Estimates, from a fitted model

Columns: ML-estimated enthalpy of formation from the elements [eV/atom]; ML-estimated Debye temperature [K]
CsBaI₃, -1.98 113
YRu₂, -0.26 263
EuOF, -3.81 358
BaS0.6O0.4, -2.57 221
Sm3Tm2Nb2P3O20, -3.32 429
Ag₂Sb (P4/nmm), 0.01 189
Lu6TlCd3AgS13, -1.62 225
MgZn, -0.12 347
Cs₃N, -0.11 86.5
La₆N₇, -1.55 324
Al₂Sn₂P₂N₂O₁₅, -2.05 412
Na₂MnSi₂Se₆, -0.87 197
Ga₃Au, -0.16 215
FeBrO, -1.25 234
Sm₃O, -1.52 233
Mo₄Sb, 0.00 350
NaPH2O3, -1.78 391
Mn₀.₁Cu₀.₉AsH₄O₅.₅ (P-1), -1.16 387
K₃HSe, -0.92 236
Cu3AuSe2, -0.16 182
VRh₂, -0.32 420
CoB₃, -0.19 899
Eu₂TeCO₆, -2.40 322
Cd4S, -0.21 163
S₄Pb₃, -0.38 165
TiSiO4, -3.20 727
KAlH₂CO₅ (Imma), -2.06 486
CsDyCoO₃, -2.44 270
Ni₇Ir, -0.01 417
Eu4SiO8, -3.43 388
PrIn₅Ni, -0.42 241
Tb₄WN₂Cl₁₂, -2.07 208